Surrogate-model predictions

With estimated DFT-HSE06, we obtain for the K–Sc complex (K(i)–Sc(Hf)) in monoclinic HfO2 (space group P21/c) (remark: shallow levels aren't counted) a transition level above valence band (+1/0) of 0.36 eV.

Calculations on the vacancy–Si complex (V(C)–Si(C)) in 4H-SiC with estimated DFT-HSE06 yield a binding energy (positive if they attract) (Fermi level at the valence band's top) of 0.51 eV.

Calculations on Be on Cu's site next to Ca on Cu's site in Cu2O (space group Pn-3m) with ML-estimated DFT-HSE06 (remark: shallow levels aren't counted) yield a transition level above valence band (+2/0) of 1.21 eV.

With surrogate DFT-HSE06, we obtain for the Zr–P complex (Zr(Al)–P(Al)) in alpha-Al2O3 (remark: shallow levels aren't counted) a transition level above valence band (+1/-1) of 5.58 eV.

Calculations on the Zn–B complex (Zn(Ga)–B(Ga)) in GaP with ML-DFT-HSE06 yield a binding energy (positive if they attract) (between neutral defects) of 0.03 eV.

With ML-predicted DFT-HSE06, we obtain for diffusion of the Te(O)-V(O) complex in TiO2 (space group P42/mnm) (rutile, doubly positive) a migration barrier of 2.14 eV.

With ML-estimated DFT-HSE06, we obtain for the S–Fe complex (S(N)–Fe(Al)) in AlN a binding energy (positive if they attract) (Fe_Al(0) + S_N(+1) → Fe_Al–S_N(+1)) of 0.25 eV.

With ML-predicted DFT-HSE06, we obtain for Li on Ga's site next to S on Sb's site in zinc-blende GaSb (space group F-43m) a binding energy (positive if they attract) (Fermi level at the valence band's top) of 1.08 eV.